These calculated values have been blurred a little, so none is exact

Calculations on Ti interstitial migration in orthorhombic Si2N2O (space group Cmc21, orthorhombic) (doubly positive, unpaired electrons: 2) with approximate r2SCAN meta-GGA yield a migration barrier (along [0 0 1]) of 0.62 eV.
With approximate HSE06 hybrid DFT, we obtain for the Li-vacancy pair (Li_Zn–Vac_Ga) in InGaZnO4 (space group P2/m, monoclinic) (compositionally ordered alloy) (remark: Li_Zn–v_Ga(-3) can rearrange into a lower defect; Li_Zn–v_Ga(-4) can rearrange into a lower defect; Li_Zn–v_Ga(-4) may not be converged; Li_Zn–v_Ga can rearrange into a lower defect) a transition level above valence band (-3/-4) of 2.03 eV.
Calculations on Br interstitial migration in garnet Y3Al5O12 (space group Ia-3d, cubic) (singly negative) with approximate HSE06 hybrid DFT (remark: In r2SCAN a form with the displaced host atom further from the guest, or the host further rearranged, lies up to 0.9 eV below the lowest compact form) yield a migration barrier (in all three dimensions) of 0.93 eV.
With approximate HSE06 hybrid DFT, we obtain for C on N's site next to Si on Al's site in wurtzite AlN (space group P63mc) a binding energy (positive if they attract) (Fermi level at the conduction band's bottom) of 1.33 eV.
With approximate HSE06 hybrid DFT, we obtain for Lu on Hf's site next to a vacancy of O in monoclinic HfO2 (space group P21/c) (remark: at or just beyond a band edge in HSE06) a transition level above valence band (-2/-3) of 6.02 eV.
With approximate HSE06 hybrid DFT, we obtain for the Sn-Si pair (Sn_Si–Si_i) in Si a transition level above valence band (0/-1) of 1.15 eV.
Calculations on vacancy-assisted diffusion of substitutional Ga on Si sites in 3C-SiC (space group F-43m, cubic) (doubly negative, unpaired electrons: 3) with approximate r2SCAN meta-GGA (remark: The lowest form has the vacancy as far from the guest as the definition allows, so they may repel, and be kept together only by the definition; If the spin changes on the way, to 1 unpaired electrons, the barrier in r2SCAN could be as low as 3.69 eV; If the spin changes on the way, to 1 unpaired electrons, the barrier in HSE06 could be as low as 3.60 eV) yield a migration barrier (in all three dimensions) of 4.01 eV.
With approximate HSE06 hybrid DFT, we obtain for N on O's site next to N on O's site in anatase TiO2 (space group I41/amd) (remark: a level of N_O–N_O may be missing) a transition level above valence band (+2/-2) of 3 eV.
With approximate r2SCAN meta-GGA, we obtain for Pd migration by the interstitial mechanism in BN (space group P63/mmc) (hexagonal, charge 0) a migration barrier (within the (0 0 1) plane) of 0.16 eV.
With approximate HSE06 hybrid DFT, we obtain for the Al-N pair (Al_Si–N_O) in ZrSiO4 (space group I41/amd, tetragonal) a binding energy (positive if they attract) (Al_Si(-1) + N_O(-1) → Al_Si–N_O(-2)) of -1.1 eV.
Calculations on the La-Ti pair (La_Zr–Ti_Hf) in ordered Hf0.5Zr0.5O2 (space group Pc, monoclinic) (compositionally ordered alloy) with approximate HSE06 hybrid DFT yield a transition level above valence band (-1/-2) of 3.72 eV.
With approximate HSE06 hybrid DFT, we obtain for the Cl-Cl pair (Cl_S–Cl_S) in 2H-WS2 (space group P63/mmc, hexagonal) a transition level above valence band (+1/0) of 1.11 eV.
Calculations on the Ga-Te pair (Ga_Sb–Te_Sb) in GaSb with approximate HSE06 hybrid DFT yield a binding energy (positive if they attract) (Fermi level at mid-gap) of 0.62 eV.
Calculations on the Hf-Zr pair (Hf_Y–Zr_Y) in bixbyite Y2O3 with approximate HSE06 hybrid DFT (remark: at or just beyond a band edge in HSE06) yield a transition level above valence band (-1/-2) of 5.57 eV.
Calculations on the Al-Sn pair (Al_Zn–Sn_Zn) in ZnO with approximate HSE06 hybrid DFT yield a transition level above valence band (+3/+1) of 2.15 eV.
Calculations on the Hf-vacancy pair (Hf_Si–Vac_O) in low quartz (SiO2) with approximate HSE06 hybrid DFT yield a binding energy (positive if they attract) (Fermi level at the conduction band's bottom) of 1.03 eV.